Properties predicted by machine learning for possibly hypothetical materials (not first-principles results).

Calculations on a Se monovacancy in Ag3NbSe4 (No. 215) with ML-DD-RSH-CAM (remark: further charges may be stable) yield a (0/−) charge transition level above the VBM of 2.52 eV. With ML-DFT (r2SCAN), we obtain for melt-quenched amorphous Co66B19Si15 (remark: a learned potential made the glass; the modulus is about 15% above a fully relaxed glass's) a modulus of elasticity in tension of 191 GPa. Calculations on the (131) surface of BaCo(SO4)2 (P-1) with ML-r²SCAN+U yield an ionization energy of 6.96 eV. With ML-r²SCAN+rVV10, we obtain for CdAl2Se2S2 (No. 5) a me* of 0.265 m_e. Calculations on YPt4Ga6 (No. 187) with ML-DFT (r2SCAN) yield an estimated band gap of 0.00 eV. Calculations on a film of hcp Os (10-10) on cubic BaO (100) with ML-r²SCAN+rVV10 (remark: this method failed a lab check) yield a work of separation of 1.40 J/m². Calculations on amorphous Mo80Mg20 oxide with ML-DFT (r2SCAN) (remark: a learned potential made the glass) yield a dielectric constant κ (static) of 11.5. With an ML model of a dielectric-dependent hybrid + SOC, we obtain for β-Al0.25In0.5Ga1.25O3/β-Al1.25Ga0.75O3 on β-Ga2O3(−201) (remark: this method failed a lab check) a conduction band offset (second layer relative to the first layer) of 1.08 eV. With ML-HSEsol, we obtain for ordered K1.5Na1.5YIn2O6 (No. 12) an estimated band gap of 4.11 eV. Calculations on amorphous Ni90Si10 oxide with ML-r²SCAN+rVV10 (remark: a learned potential made the glass) yield an energy of formation of -1.63 eV per atom. Calculations on C on S's site in AgSbS2 (C2/c) with ML-hybrid DFT (HSE06) (remark: further charges may be stable) yield a (0/−) charge transition level above the VBM of 0.89 eV. Calculations on BaLaAgO3 (P21/m) with ML-DFT (r2SCAN) (remark: without LO-TO splitting) yield a highest optical phonon frequency at Γ of 558 cm-1. Calculations on BeAlCuHgTe4 (No. 2) (temperature: 300) with ML-DFT (r2SCAN) yield an average LTC at room temperature excluding isotope scattering, from r2SCAN Boltzmann transport calculations of 2.43 W m-1 K-1. Calculations on Y2Ni3Si (No. 166) with ML-DFT (r2SCAN) yield a G of 53 GPa. Calculations on amorphous N55Si45 oxynitride with 42% N with ML-DFT (r2SCAN) (remark: a learned potential made the glass) yield a dielectric constant κ (static) of 7.43. With ML-DFT (r2SCAN), we obtain for the (001) surface of Ca8Mn15BeP16 (P1) a specific surface energy of 1.00 J/m². With ML-DFT (r2SCAN), we obtain for the (121) surface plane of Ba7Er2Te15O37 (No. 2) (remark: 4f levels left out) an ionization energy of 5.24 eV. Calculations on C11H11ClN2O2 (No. 4) with ML-r²SCAN+rVV10 yield a me* of 6.8 m_e. Calculations on Mg3PtIn3Ge2 (No. 189) with ML-DFT (r2SCAN) yield an estimated band gap of 0.00 eV. Calculations on the (11-1) surface of KLaCr2O8 (P21/c) (from the bulk band edges) with ML-hybrid DFT (HSE06) yield an ionization energy of 8.57 eV. Calculations on glassy Al0.74Ga0.26O0.629N0.581 with ML-r²SCAN with HSE06's shift (remark: a learned potential made the glass; this method failed a lab check) yield an estimated E_Tauc of 3.70 eV. Calculations on glassy As8Sb9Se83 with ML-r²SCAN+D3 (remark: a learned potential made the glass) yield a ΔEf of 0.03 eV per atom. Calculations on Ca9Er3Al4In2 (No. 71) with ML-DFT (r2SCAN) (remark: 4f levels left out) yield an estimated band gap of 0.00 eV. Calculations on the cubic ScPtSb (100)/rhombohedral CuInO2 (01-12) heterointerface with ML-r²SCAN+rVV10 with HSE06 band edges yield a valence band offset (film relative to the substrate) of 1.68 eV. Calculations on CsClOF4 (No. 62) with ML-r²SCAN+rVV10 yield a bulk modulus B of 16.3 GPa. Calculations on the (100) surface plane of La5Mn3BAs4N (No. 62) with ML-DFT (r2SCAN) yield a specific surface energy of 1.06 J/m². With ML-r²SCAN+rVV10, we obtain for an Os (0001) contact to monolayer GaSe a work per unit area to rigidly separate the interface of 0.99 J/m². With an ML model of a dielectric-dependent hybrid + SOC, we obtain for the β-Al1.25In0.25Ga0.5O3/β-Al0.5Ga1.5O3 heterojunction on β-Al0.5In0.25Ga1.25O3(001) (remark: this method failed a lab check) a conduction band offset (second layer relative to the first layer) of -0.29 eV. Calculations on a film of AlB2-type YSi2 (10-11) on cubic PtSn2 (110) with ML-r²SCAN+rVV10 (remark: this method failed a lab check) yield a work of separation of 1.29 J/m². Calculations on the Zn0.5Cd0.5Se/InAs0.8125P0.1875 heterojunction on InAs(001) with ML-HSE06 + SOC (remark: this method failed a lab check) yield a conduction band offset (second layer relative to the first layer) of -0.41 eV. With ML-r²SCAN+U, we obtain for RaCr2O6 (No. 63) a bulk modulus B of 48.4 GPa. Calculations on the (101) surface plane of S2H8Cl2CuP4 (No. 15) (from the bulk band edges) with ML-r²SCAN+rVV10 yield an ionization energy of 6.16 eV.